Surrogate-model predictions

At the ML-predicted HSE06 level, a Pt–O defect pair (Pt_{Si}–O_{C}) in beta-SiC (remark: shallow levels aren't counted) shows an E(+1/0) - E_VBM of 0.82 eV.

At the ML-predicted HSE06 level, a S–Bi defect pair (S_{C}–Bi_{C}) in diamond (C) (remark: shallow levels aren't counted) shows an E(-1/-2) - E_VBM of 5.06 eV.

At the surrogate HSE06 level, a Cr–B defect pair (Cr_{i}–B_{Ga}) in GaN (remark: shallow levels aren't counted) shows an E(+1/0) - E_VBM of 2.58 eV.

At the ML-HSE06 level, a Sb–Na defect pair (Sb_{W}–Na_{W}) in tungstenite (WS2) [#194] (remark: shallow levels aren't counted) shows an E(-2/-3) - E_VBM of 1.25 eV.

At the ML-HSE06 level, a P–C defect pair (P_{Hf}–C_{O}) in HfZrO4 [#7] (chemically ordered alloy) (remark: shallow levels aren't counted) shows an E(-3/-5) - E_VBM of 5.36 eV.

According to surrogate HSE06, a vacancy–Zn defect pair (V_{Al}–Zn_{Al}) in AlAs (remark: shallow levels aren't counted) has an E(-3/-4) - E_VBM of 1.98 eV.

At the ML-predicted HSE06 level, a F–Co defect pair (F_{i}–Co_{i}) in zinc-blende ZnS (remark: shallow levels aren't counted) shows an E(+1/0) - E_VBM of 1.09 eV.

At the estimated HSE06 level, a vacancy of N next to interstitial Li in wurtzite AlN [P63mc] (remark: shallow levels aren't counted) shows an E(+1/0) - E_VBM of 3.55 eV.

According to ML-predicted HSE06, a Ge–Cu defect pair (Ge_{La}–Cu_{La}) in A-type La2O3 (remark: shallow levels aren't counted) has an E(-1/-3) - E_VBM of 3.58 eV.

At the surrogate HSE06 level, As on N's site next to Li on Si's site in β-Si3N4 [P63/m] (remark: shallow levels aren't counted) shows an E(-1/-2) - E_VBM of 3.2 eV.

According to estimated HSE06, a Cr–Co defect pair (Cr_{i}–Co_{i}) in rutile TiO2 [#136] (remark: shallow levels aren't counted) has an E(+4/+3) - E_VBM of 2.1 eV.

According to ML-estimated HSE06, vanadium in an interstitial position adjacent to Ge on the Y site in cubic Y2O3 (remark: shallow levels aren't counted) has an E(+2/+1) - E_VBM of 2.98 eV.